Calculated results with some random noise added

Task: estimate the approximate HSE06 result for Y substituting for Hf as a nearest neighbour of the Y-on-Hf substitution in monoclinic HfO2.
Answer: binding energy (positive if they attract) (between neutral defects) 0.89 eV

Task: estimate the approximate HSE06 result for substitutional Sc on the Ti sublattice paired with a vacancy on the Sr site in tetragonal SrTiO3 (remark: sensitive to the host's soft mode; the perfect host can distort, which the reference lacks; the host may rearrange around Sc_Ti–v_Sr(0); the host may rearrange around v_Sr(0)).
Answer: binding energy (positive if they attract) (between neutral defects) 0.87 eV

Q: What does approximate HSE06 give for H interstitial in the -1 charge state in Al2O3 (corundum)?
A: The migration energy (in all three dimensions) is 1.8 eV.

Q: What does approximate HSE06 give for Be at a site normally held by Ga as a nearest neighbour of Ga substituting for As in cubic GaAs?
A: The binding energy for E_F pinned at the conduction band's bottom is -0.94 eV.

Q: What does approximate HSE06 give for C on O's site next to Sr on Hf's site in HfZrO4 (Pc) (an ordered alloy)?
A: The binding energy, neutral complex from neutral partners is 5.08 eV.

Q: What does approximate HSE06 give for Ga on In's site next to Si on In's site in cubic In2O3?
A: The binding energy (Fermi level at mid-gap) is 0.25 eV.

Q: What does approximate HSE06 give for Ge on the Si site paired with a Si vacancy in the 0 charge state in SiC (P63mc) (4H, unpaired electrons: 2)?
A: The rate-limiting migration barrier (at least along [2 1 0]) is 5.41 eV.

Task: estimate the approximate HSE06 result for Ge on Si's site next to a vacancy of Si in diamond cubic Si (Fd-3m).
Answer: ε(0/-1) above the valence band maximum 0.28 eV